Learned estimates of DFT results for known or invented materials (not simulated directly):

[ML-DD-r2SCANH with spin-orbit coupling] NbPtVO6 (P21212, #18): offset of the lowest direct gap above the band gap computed with DD-r²SCANH = 0.042 eV
[ML-DFT-r2SCAN] Sr4In2N(100) (I41/amd, #141): tensile surface stress τ averaged over in-plane directions = 0.58 N/m